{"compound": "Y3In4Si4", "space_group": "Immm", "method": "ML-r2SCAN", "ε″(633 nm)": 24.2}
{"compound": "SrGa2Ge2", "space_group": "P4/nmm, tetragonal", "method": "ML-r2SCAN", "ε″(633 nm)": 23.2}
{"compound": "IrPd3Sn4", "space_group": "Pm, monoclinic", "method": "ML-r2SCAN", "ε″(633 nm)": 22.2}
{"compound": "Hf6ZnP4", "space_group": "P-6m2, hexagonal", "method": "ML-r2SCAN", "ε″(633 nm)": 19.9}